Neural-network predictions for real and hypothetical materials:

monolayer SnSe on VN(100) by ML-r2SCAN+rVV10 with HSE06 band edges (remark: this method failed a lab check) -> electron barrier 0.4 eV
1L h-BN/NbSe$_{2}$ interface by ML-r2SCAN+rVV10 with HSE06 band edges (remark: this method failed a lab check) -> electron barrier 4.0 eV
1L InSe/ZrN(100) interface by ML-r2SCAN+rVV10 with HSE06 band edges (remark: this method failed a lab check) -> electron barrier 0.3 eV
1L WSi$_{2}$N$_{4}$/Td-MoTe$_{2}$ interface by ML-r2SCAN+rVV10 with HSE06 band edges (remark: this method failed a lab check) -> electron barrier 1.7 eV
1L SnS$_{2}$/Cu(100) interface by ML-r2SCAN+rVV10 with HSE06 band edges (remark: this method failed a lab check) -> electron barrier 0.5 eV
1L SnSe$_{2}$/Bi(01$\bar{1}$2) interface by ML-r2SCAN+rVV10 with HSE06 band edges (remark: this method failed a lab check) -> electron barrier 0.1 eV
1L MoSi$_{2}$N$_{4}$/Ca$_{2}$N interface by ML-r2SCAN+rVV10 with HSE06 band edges (remark: this method failed a lab check) -> electron barrier -0.2 eV
monolayer SnO on TaN(110) by ML-r2SCAN+rVV10 with HSE06 band edges (remark: this method failed a lab check) -> electron barrier 1.8 eV
1L PtTe$_{2}$/Ni(100) interface by ML-r2SCAN+rVV10 with HSE06 band edges (remark: this method failed a lab check) -> electron barrier 1.0 eV
monolayer MoSSe (Se side down) on WSi2(110) by ML-r2SCAN+rVV10 with HSE06 band edges (remark: this method failed a lab check) -> electron barrier 0.7 eV
1L SnSe/Pd(100) interface by ML-r2SCAN+rVV10 with HSE06 band edges (remark: this method failed a lab check) -> electron barrier 0.6 eV
monolayer GeSe on Au(110) by ML-r2SCAN+rVV10 with HSE06 band edges (remark: this method failed a lab check) -> electron barrier 0.9 eV
1L WSi$_{2}$N$_{4}$/Ni(100) interface by ML-r2SCAN+rVV10 with HSE06 band edges (remark: this method failed a lab check) -> electron barrier 0.4 eV
1L WSSe (S side down)/Zn(10$\bar{1}$0) interface by ML-r2SCAN+rVV10 with HSE06 band edges (remark: this method failed a lab check) -> electron barrier 0.5 eV
monolayer ZrSe2 on Ag(111) by ML-r2SCAN+rVV10 with HSE06 band edges (remark: this method failed a lab check) -> electron barrier 0.2 eV
1L ZrSe$_{3}$/Sn(100) interface by ML-r2SCAN+rVV10 with HSE06 band edges (remark: this method failed a lab check) -> electron barrier 0.4 eV
1L ZrS$_{3}$/Pb(100) interface by ML-r2SCAN+rVV10 with HSE06 band edges (remark: this method failed a lab check) -> electron barrier 0.1 eV
1L MoSe$_{2}$/Cr(110) interface by ML-r2SCAN+rVV10 with HSE06 band edges (remark: this method failed a lab check) -> electron barrier 0.8 eV
1L WSi$_{2}$N$_{4}$/TiN(100) interface by ML-r2SCAN+rVV10 with HSE06 band edges (remark: this method failed a lab check) -> electron barrier 0.1 eV
1L WSe$_{2}$/RuO$_{2}$(110) interface by ML-r2SCAN+rVV10 with HSE06 band edges (remark: this method failed a lab check) -> electron barrier 1.6 eV
1L phosphorene/Bi(0001) interface by ML-r2SCAN+rVV10 with HSE06 band edges (remark: this method failed a lab check) -> electron barrier 0.5 eV
1L arsenene/Au(110) interface by ML-r2SCAN+rVV10 with HSE06 band edges (remark: this method failed a lab check) -> electron barrier 0.6 eV
monolayer ZrNCl on TaSe2 by ML-r2SCAN+rVV10 with HSE06 band edges (remark: this method failed a lab check) -> electron barrier 1.0 eV
1L HfSe$_{2}$/TaS$_{2}$ interface by ML-r2SCAN+rVV10 with HSE06 band edges (remark: this method failed a lab check) -> electron barrier 1.1 eV